Output of a DFT surrogate.

Sn₃H₂₇C₂₁N₃O₅ (C2/c) by ML-r²SCAN+rVV10 -> spacing of the two lowest CBs 0.01 eV
Ti₃Ga₃Ni₃SbO₁₄ (Imma) by ML-r2SCAN meta-GGA -> spacing of the two lowest CBs 0.05 eV
Rb₄CaCd₃ReBr₁₆ (R-3) by ML-r²SCAN+rVV10 -> spacing of the two lowest CBs 0.20 eV
lead lutetium iridium oxide (Pb₆Lu₂Ir₄O₁₅) (P2/c) by ML-r2SCAN meta-GGA -> spacing of the two lowest CBs 0.08 eV
cesium thallium oxide (CsTlO₂) (R-3m) by ML-r2SCAN meta-GGA -> spacing of the two lowest CBs 3.37 eV
Cu2MgF8 (P-1) by ML-r2SCAN meta-GGA -> spacing of the two lowest CBs 0.12 eV
Cs₂KCa₃P₉O₂₇ (C222₁) by ML-r2SCAN meta-GGA -> spacing of the two lowest CBs 0.84 eV
potassium magnesium bismuth arsenide (K₂Mg₂BiAs) (P-4c2) by ML-r²SCAN+rVV10 -> spacing of the two lowest CBs 0.66 eV
potassium barium iridium hydride (KBaIrH₆) (F-43m) by ML-r2SCAN meta-GGA -> spacing of the two lowest CBs 1.96 eV
lithium thallium zirconium fluoride (LiTlZrF₆) (P-31c) by ML-r2SCAN meta-GGA -> spacing of the two lowest CBs 0.01 eV
Er₂TeS₂ (Pnma) by ML-r²SCAN+rVV10 -> spacing of the two lowest CBs 0.38 eV
CaBe2TeO6 (I222) by ML-r2SCAN meta-GGA -> spacing of the two lowest CBs 2.22 eV